A fitted model's guesses

When Tb2Zr2O7 in Fd-3m, no. 227 is calculated with ML-HSE06, on the structure from r2SCAN, the electronic contribution to the relative permittivity at the HSE06 level is 4.12.

When YFe3RhP12 in P21/m, no. 11 is calculated with ML-r2SCAN meta-GGA, the electronic contribution to the dielectric constant from r2SCAN is 19.7.

We ran ML-HSE06 hybrid DFT on SrCd2Ge3N6 in Cc, no. 9 and found that its electronic contribution to the dielectric constant is 5.36.

When RbNb3O8 in Ibam, no. 72 is calculated with ML-r2SCAN meta-GGA, the electronic contribution to the dielectric constant from r2SCAN is 4.72.

When SrAg2Te2 in P-3m1, no. 164 is calculated with ML-r2SCAN meta-GGA, the electronic contribution to the dielectric constant is 7.70.

When BiPdNbO6 in P312 is calculated with ML-r2SCAN meta-GGA, the electronic contribution to the dielectric constant is 8.0.

When Si15O8N14 in Cc, no. 9 is calculated with ML-r2SCAN meta-GGA, the electronic contribution to the dielectric constant from r2SCAN is 3.29.

When LaAlO4 in I41md, no. 109 is calculated with ML-HSE06 hybrid DFT, the electronic contribution to the dielectric constant is 3.69.

We ran ML-r2SCAN meta-GGA on CaCd2O3 in P21/c and found that its electronic contribution to the dielectric constant is 4.71.

When KNa2Sr3InP4 in P-1, no. 2 is calculated with ML-HSE06 hybrid DFT, the electronic contribution to the dielectric constant is 6.45.

When Al7Te10 in R32, no. 155 is calculated with ML-r2SCAN and r2SCAN+rVV10, the electronic contribution to the dielectric constant is 6.94.

When Y2Sc4WN8 in C2/m is calculated with ML-r2SCAN meta-GGA, the electronic contribution to the dielectric constant from r2SCAN is 9.9.

We ran ML-HSE06 hybrid DFT on TbIn3(BO3)4 in R32, no. 155 and found that its electronic contribution to the dielectric constant is 3.22.

We ran ML-r2SCAN meta-GGA on KTl3Zn2B4O10 in R3 and found that its electronic contribution to the dielectric constant from r2SCAN is 3.32.

When Zn6PdPtO10 in P63mc, no. 186 is calculated with ML-r2SCAN meta-GGA, the electronic contribution to the dielectric constant is 5.97.

We ran ML-r2SCAN and r2SCAN+rVV10 on MnScInS3 in Cmcm and found that its electronic contribution to the dielectric constant is 8.3.

We ran ML-HSE06 hybrid DFT on SrCo2P3O10 in C2/m, no. 12 and found that its electronic contribution to the dielectric constant is 2.87.

We ran ML-HSE06 hybrid DFT on Sr2Be4Zn3As3N3 in P-1, no. 2 and found that its electronic contribution to the dielectric constant is 7.56.

We ran ML-HSE06 hybrid DFT on CsMg6U3Tl6VS20 in C2/m, no. 12 and found that its electronic contribution to the dielectric constant is 6.07.

We ran ML-HSE06 hybrid DFT on BaWF5 in C2/c, no. 15 and found that its electronic contribution to the dielectric constant is 2.17.

When Ca2SnO4 (calcium orthostannate) in Cm, no. 8 is calculated with ML-HSE06 hybrid DFT, the electronic contribution to the dielectric constant is 3.44.

We ran ML-HSE06 hybrid DFT on K3SbO4 in I-43m, no. 217 and found that its electronic contribution to the dielectric constant is 2.62.

When ordered Mg0.5Cd0.5S in Cm, no. 8 is calculated with ML-HSE06 hybrid DFT, the electronic contribution to the dielectric constant is 4.40.

We ran ML-r2SCAN meta-GGA on YOCl (yttrium oxychloride) in P4/nmm, no. 129 and found that its electronic contribution to the dielectric constant from r2SCAN is 3.87.

We ran ML-r2SCAN meta-GGA on Sr4ZnO5 in C2/m, no. 12 and found that its electronic contribution to the dielectric constant from r2SCAN is 3.77.

When Pd2SiO6 in C2/m, no. 12 is calculated with ML-HSE06 hybrid DFT, the electronic contribution to the dielectric constant is 6.14.

We ran ML-r2SCAN+U and HSE06 on ZnNiTiO(PO4)2 in Pnma, no. 62 and found that its electronic contribution to the dielectric constant is 3.30.

We ran ML-HSE06 hybrid DFT on YbOF3 in Cm, no. 8 and found that its electronic contribution to the dielectric constant is 2.61.

We ran ML-r2SCAN+U and HSE06 on MnGeBO5 in P21/m and found that its electronic contribution to the dielectric constant is 3.76.

When LiSr2InP2Se in P2/m, no. 10 is calculated with ML-r2SCAN meta-GGA, the electronic contribution to the dielectric constant from r2SCAN is 6.81.

When CsPbIO6 in P6322, no. 182 is calculated with ML-r2SCAN meta-GGA, the electronic contribution to the dielectric constant is 3.25.

When Be2GeSiP4 in Pc, no. 7 is calculated with ML-r2SCAN meta-GGA, the electronic contribution to the dielectric constant from r2SCAN is 9.3.